Estimates for ideal, clean interfaces

With estimated r2SCAN+rVV10, we obtain for a film of PdSi(011) on PtGe(011) a separation work of 2.72 J/m^2.
Calculations on I-42d ZnSiAs2(100) on Pnma Sb2S3(100) with estimated r2SCAN+rVV10 yield a separation work of 0.61 J/m^2.
Calculations on a film of LuPd(100) on NbGa3(112) with estimated r2SCAN+rVV10 yield a separation work of 3 J/m^2.
With estimated r2SCAN+rVV10, we obtain for a film of RuTe2(100) on SnO2(110) a separation work of 1.05 J/m^2.
Calculations on a film of ScN(100) on LiO(0001) with estimated r2SCAN+rVV10 yield a separation work of 1.1 J/m^2.
With estimated r2SCAN+rVV10, we obtain for a film of TaAs(103) on Ti(0001) a separation work of 3.95 J/m^2.
With estimated r2SCAN+rVV10, we obtain for a film of Ti2GaN(0001) on YPt3(111) a separation work of 5.38 J/m^2.
Calculations on a film of MnPd(001) on Al(100) with estimated r2SCAN+rVV10 yield a separation work of 4.68 J/m^2.
With estimated r2SCAN+rVV10, we obtain for P4/mbm YB4(100) on P-3m1 Nd2O2S(0001) (remark: this method failed a lab check: work of separation) a separation work of 1.84 J/m^2.
Calculations on a film of TiB2(0001) on ScGe(111) with estimated r2SCAN+rVV10 yield a separation work of 3.53 J/m^2.
Calculations on P63mc GaN(10-10) on Pmn21 Cu2CdSiS4(110) with estimated r2SCAN+rVV10 yield a separation work of 0.81 J/m^2.
With estimated r2SCAN+rVV10, we obtain for Ce(001) on top of MoO2(010) (tugarinovite structure) (remark: this method has passed no lab check, and failed one on pairs that react) an ideal work of separation (W_sep) of 3.23 J/m^2.
Calculations on a film of Tc(10-10) on NiSi(001) with estimated r2SCAN+rVV10 yield a separation work of 4.28 J/m^2.
With estimated r2SCAN+rVV10, we obtain for P-3m1 Ag2F(01-11) on Fm-3m Ir(111) a separation work of 2.24 J/m^2.
Calculations on Sn(100) on top of PtCoO2(01−12) (delafossite structure) with estimated r2SCAN+rVV10 (remark: this method has passed no lab check, and failed one on pairs that react) yield an ideal work of separation (W_sep) of 1.49 J/m^2.
With estimated r2SCAN+rVV10, we obtain for a film of Ti2GaC(0001) on RbSmS2(0001) (remark: this method failed a lab check: work of separation) a separation work of 0.42 J/m^2.
With estimated r2SCAN+rVV10, we obtain for a film of Mg2PN3(100) on As2SO6(001) a separation work of 0.64 J/m^2.
With estimated r2SCAN+rVV10, we obtain for a film of B6P(10-11) on Si2N2O(110) a separation work of 2.07 J/m^2.
Calculations on Fm-3m Cu(110) on P6/mmm NbAu2(10-11) with estimated r2SCAN+rVV10 yield a separation work of 3.13 J/m^2.
With estimated r2SCAN+rVV10, we obtain for a film of Ta5Si3(110) on Hf(10-11) a separation work of 4.15 J/m^2.
With estimated r2SCAN+rVV10, we obtain for a film of CuInS2(101) on rhombohedral BaTiO3(11-20) a separation work of 0.83 J/m^2.
Calculations on a film of Ru(0001) on Bi(0001) with estimated r2SCAN+rVV10 yield a separation work of 1.51 J/m^2.
With estimated r2SCAN+rVV10, we obtain for a film of cubic GeTe(111) on Ag3PS4(010) a separation work of 0.4 J/m^2.
With estimated r2SCAN+rVV10, we obtain for NiAl(110) on MoB2(01−12) (rhombohedral MoB2 structure) (remark: this method has passed no lab check, and failed one on pairs that react) an ideal work of separation (W_sep) of 3.01 J/m^2.
Calculations on Pm-3m LaSn3(100) on Fd-3m MgIn2S4(100) with estimated r2SCAN+rVV10 (remark: this method failed a lab check: work of separation) yield a separation work of 1.33 J/m^2.
With estimated r2SCAN+rVV10, we obtain for a film of SrGa4(112) on BiSe2(100) (remark: this method failed a lab check: work of separation) a separation work of 1.06 J/m^2.
With estimated r2SCAN+rVV10, we obtain for a film of Sn(110) on FeP2(010) (remark: this method failed a lab check: work of separation) a separation work of 1.46 J/m^2.
With estimated r2SCAN+rVV10, we obtain for a film of NbB(010) on Y2BiO2(103) a separation work of 2.55 J/m^2.
Calculations on Ag(111) on top of WO2(100) (tugarinovite structure) with estimated r2SCAN+rVV10 (remark: this method has passed no lab check, and failed one on pairs that react) yield an ideal work of separation (W_sep) of 1.12 J/m^2.
With estimated r2SCAN+rVV10, we obtain for a film of FeB(001) on CuSbS2(001) (remark: this method failed a lab check: work of separation) a separation work of 1.99 J/m^2.
Calculations on P63/mmc Ru(0001) on P63mc BeO(0001)B with estimated r2SCAN+rVV10 (remark: this method failed a lab check: work of separation) yield a separation work of 1.66 J/m^2.
With estimated r2SCAN+rVV10, we obtain for a film of RbNdS2(0001) on SrZn2P2(0001) a separation work of 0.33 J/m^2.